Estimated by a model fitted to DFT

crystal	symmetry	system	functional	remark	result
YOF	-	vacancy-assisted W on Y sites (with V_Y) in charge state 0, rhombohedral	ML-predicted r2SCAN	-	migration energy 3.61 eV
bixbyite Sc2O3	-	substitutional sodium on the scandium sublattice paired with tantalum on the scandium site	ML-HSE06	-	energy gain upon Na_Sc(-2) + Ta_Sc(0) → Na_Sc–Ta_Sc(-2) 0.17 eV
zinc-blende InP	F-43m	nearest-neighbor pair of a Mg atom occupying an In site and Ga replacing an In atom	estimated HSE06	-	stabilization energy of the pair in Ga_In(0) + Mg_In(-1) → Ga_In–Mg_In(-1) -0.01 eV
m-ZrO2	-	nearest-neighbor pair of Se replacing an O atom and a Nb atom occupying a Zr site	ML-predicted HSE06	shallow levels aren't counted	ε(+3/+1) referenced to the valence band edge 1.46 eV
C	-	As(i)^0, diamond-cubic	ML-r2SCAN	-	migration barrier 4.16 eV
wurtzite GaN	-	substitutional Cl on the N sublattice paired with an O_i interstitial	ML-predicted HSE06	shallow levels aren't counted	energy of the +2/0 transition below the conduction band bottom 1.79 eV
HfO2	Pca21	complex of a C_O substitution and a Co interstitial	ML-estimated HSE06	-	energy lowering upon pairing, C_O(-2) + Co_i(-1) → C_O–Co_i(-3) 0.47 eV
wurtzite ZnO	-	Mg_Zn-Se_O complex	surrogate HSE06	shallow levels aren't counted	transition level above valence band (+1/0) 0.29 eV
wurtzite AlN	-	substitutional B on the Al sublattice next to Sn in place of one Al atom	estimated HSE06	shallow levels aren't counted	+2/+1 charge-state transition energy above the VBM 0 eV
zinc-blende SiGe	-	substitutional Sr on the Si sublattice beside substitutional P on the Ge sublattice, an ordered alloy	ML-estimated HSE06	shallow levels aren't counted	0/-1 level relative to the VBM 0.47 eV
diamond cubic Si	Fd-3m	Mn interstitial in the first coordination shell of Ag at a site normally held by Si	ML-HSE06	-	neutral-state association energy 2.03 eV
HfZrO4	Pc	Br_O-Ge_Hf complex, an ordered alloy	ML-HSE06	shallow levels aren't counted	+4/+3 ionization level above the VBM 0.25 eV
diamond-cubic Ge	-	Al_Ge-Mn_i pair	ML-estimated HSE06	-	binding energy for Al_Ge(-1) + Mn_i(+1) → Al_Ge–Mn_i(0) 0.62 eV
cubic SiC (carborundum)	F-43m	vacancy-assisted diffusion of substitutional vanadium on C sites, 3C, singly negative	ML-HSE	-	migration barrier 4.98 eV
InGaZnO4	-	Ti on interstitial sites [+1], ordered crystalline	ML-predicted HSE06	-	migration barrier 1.01 eV
zinc-blende GaAs	F-43m	complex of substitutional As on the Ga sublattice and a Cl atom occupying an As site	ML-estimated HSE06	-	binding energy (positive if they attract) (between neutral defects) 1.48 eV
sinoite (Si2N2O)	-	nearest-neighbor pair of Zn replacing a Si atom and substitutional Te on the O sublattice	ML-predicted HSE06	shallow levels aren't counted	position of the +3/+2 level above the VBM 0.32 eV
α-quartz SiO2	P3221	F_O-O_i pair	estimated HSE06	-	binding energy when E_F lies at the valence band's top -0.41 eV
A-type La2O3	-	Sn on La's site next to Zr on La's site	estimated HSE06	shallow levels aren't counted	transition level above valence band (0/-2) 4.71 eV
hafnon, HfSiO4	-	vacant O site directly beside one Na atom in an interstitial position	ML-estimated HSE06	shallow levels aren't counted	ε(+3/+1) above the valence band maximum 2.73 eV
zinc-blende GaP	F-43m	Ca on Ga's site next to Sr on Ga's site	estimated HSE06	-	complex binding energy for total charge -2 -0.35 eV
rock-salt MgO	-	I on O's site next to interstitial Co	surrogate HSE06	shallow levels aren't counted	ε(+2/+1) above the valence band maximum 4.88 eV
β-Si3N4	-	interstitially diffusing Cr carrying total charge 0	ML-estimated HSE06	-	kinetic barrier to long-range diffusion 0.42 eV
zinc-blende ZnSe	-	nearest-neighbour configuration of the Y_Zn substitutional defect and Nb on the Zn sublattice	surrogate HSE06	-	fixed-charge binding energy for Nb_Zn(+1) + Y_Zn(+1) → Nb_Zn–Y_Zn(+2) -0.21 eV
bixbyite In2O3	Ia-3	Be on In's site next to interstitial Cu	surrogate HSE06	-	energy released by the reaction Be_In(-1) + Cu_i(+1) → Be_In–Cu_i(0) 1.3 eV
zinc-blende ZnS	-	nearest-neighbour configuration of the Cr_i defect and Sn on the Zn sublattice	surrogate HSE06	-	binding energy associated with Sn_Zn(+1) + Cr_i(+1) → Sn_Zn–Cr_i(+2) 0.31 eV
zinc-blende BN	-	As replacing a B atom next to Sc substituting for B	estimated HSE06	-	fixed-charge binding energy for As_B(+2) + Sc_B(0) → As_B–Sc_B(+2) 0.06 eV
rhombohedral LaAlO3	-	O_La-Sn_La complex	surrogate HSE06	-	complex binding energy with E_F at the valence band's top 0.4 eV
α-Al2O3	-	nearest-neighbour pair of an extra K atom between lattice sites and substitutional Li on the Al site	ML-estimated HSE06	-	fixed-charge binding energy for Li_Al(-1) + K_i(+1) → Li_Al–K_i(0) 1.2 eV
fluorite-type CoSi2	-	vacancy-assisted Cr on Co sites (with V_Co)	ML-estimated r2SCAN	-	energy barrier for diffusion (excluding formation) 2.53 eV
Cu2O	-	+2 state of Pt on interstitial sites, cuprite	ML-predicted HSE06	-	rate-limiting migration barrier 1.13 eV
ZnTe	F-43m	Sr at a Zn site paired with a Zr_Zn substitution	surrogate HSE06	-	energy gain upon Sr_Zn(0) + Zr_Zn(+2) → Sr_Zn–Zr_Zn(+2) 0.08 eV